Estimated by a model fitted to DFT

Compound & Case & Method & Remark & Result \\
\hline
β-Ga2O3 & Mo on Ga's site next to S on O's site & surrogate HSE06 & shallow levels aren't counted & energy of the +3/+2 transition above the valence band top 1.38 eV \\
monoclinic HfO2 & As_O substitutional defect paired with the Cr interstitial at nearest-neighbour distance & surrogate HSE06 & shallow levels aren't counted & thermodynamic 0/-1 level above the valence band 4.01 eV \\